Source of all values: a machine-learned model estimating the named method's output, not calculations or measurements. Some random noise has been added.

If you need the relaxed work of separation (cost per unit area of detaching the film, with the impurity on the more favourable face) for a film of Pb(001) on TiO2-ended cubic perovskite-type SrTiO3(001) with 8.2e14 Zr atoms per square centimetre at the interface (remark: this method failed a lab check: a work of adhesion's change between two substrates), ML-predicted r2SCAN+rVV10 gives 2.43 J/m².
The short answer is that the ML-predicted HSE06 binding energy for a complex of one Cr atom in an interstitial position and the Cr_i defect at nearest-neighbour separation in 3C-SiC (remark: all defects neutral) is 2.4 eV.
Here the neutral complex binding energy for the nearest-neighbour configuration of a single Cu interstitial and interstitial Sc in SiGe (F-43m) is given by ML-predicted HSE06 as 0.6 eV.
The value we adopt for the ML-predicted HSE06 neutral complex binding energy of bulk 2H-MoS2 in which the V_S defect has captured Cu at an interstitial site is about 1.43 eV.
With the ML-predicted HSE06 functional, the pair binding strength (energy by which the neutral pair lies below its separate neutral constituents) for SnO containing interstitial Ag and an extra C atom between lattice sites as nearest neighbours works out to about 0.36 eV.
According to ML-predicted HSE06, the binding energy (cost of moving the two defects far apart, all species neutral) for an interstitial Li atom and Hf substituting for Cu in adjacent positions in the Cu2O lattice equals 2.08 eV.
Next is W at an interstitial site and substitutional Ba on the Al site on neighbouring sites in Al2O3 (R-3c) (remark: all defects neutral), where ML-predicted HSE06 puts the pairwise binding energy at about 6.5 eV.
